Estimated by a model fitted to DFT

compound  system  functional  result
theta-Al2O3  B_Al-Ta_Al complex  ML-HSE06  complex binding energy for total charge +1 0.35 eV
4H-SiC  Mg substituting for C as a nearest neighbour of the Sb_Si substitutional defect  estimated HSE06  binding energy when E_F lies at the valence band's top -0.34 eV
alpha-quartz SiO2  V_O-Cu_i pair  estimated HSE06  energy gain upon v_O(+2) + Cu_i(+2) → v_O–Cu_i(+4) -2.41 eV
α-GaN  interstitial Cl next to interstitial Cu  surrogate HSE06  neutral binding energy 1.69 eV